Estimated by a model fitted to DFT

| Formula | Functional | Remark | Interfacial work of separation [J m-2] |
|---|---|---|---|
| hexagonal Ta2GaC (0001)/cubic ZrO2 (111) stack | ML-r2SCAN+rVV10 | this method failed a lab check: work of separation | 2.08 |
| hexagonal Hf3Al3C5 (0001)/TiO2 (110) (P42/mnm) stack | ML-r2SCAN+rVV10 | this method failed a lab check: work of separation | 2.35 |
| hexagonal CoSn (0001)/monoclinic Pt5Se4 (001) stack | ML-r2SCAN+rVV10 | - | 2.02 |
| P63/mmc Zr(0001) on P-6m2 ZrTe(11-20) | ML-r2SCAN+rVV10 | - | 2.36 |
| cubic Ca (111)/trigonal La2O2S (0001) stack | ML-r2SCAN+rVV10 | this method failed a lab check: work of separation | 1.3 |
| cubic GaP (110)/hexagonal PbI2 (0001) [4H polytype] stack | ML-r2SCAN+rVV10 | - | 0.19 |
| Fm-3m ErAs(100) on Pa-3 PdAs2(110) | ML-r2SCAN+rVV10 | - | 1.25 |
| hexagonal WN (10-10)/orthorhombic YGe3 (001) stack | ML-r2SCAN+rVV10 | - | 1.36 |
| tetragonal BaNb4O6 (001)/rhombohedral Ba2NF (10-14) stack | ML-r2SCAN+rVV10 | this method failed a lab check: work of separation | 2.4 |
| orthorhombic BaZnOS (110)/cubic KBr (110) stack | ML-r2SCAN+rVV10 | - | 0.68 |
| Ir(111) on CaMoO4(112) (scheelite structure) | ML-r2SCAN+rVV10 | this method failed a lab check: a work of adhesion's change between two substrates | 0.88 |
| cubic ThGe (100)/tetragonal PtS (101) stack | ML-r2SCAN+rVV10 | this method failed a lab check: work of separation | 1.98 |
| Au (111)/WSi2 (101) (molybdenum disilicide structure) | ML-r2SCAN+rVV10 | this method has passed no lab check, and failed one on pairs that react | 2.42 |
| tetragonal CuAl2 (110)/cubic Cu (111) stack | ML-r2SCAN+rVV10 | - | 2.89 |
| hexagonal HfB2 (11-20)/cubic Pt (100) stack | ML-r2SCAN+rVV10 | - | 5.65 |
| tetragonal IrO2 (101)/cubic Na (110) stack | ML-r2SCAN+rVV10 | - | 2.28 |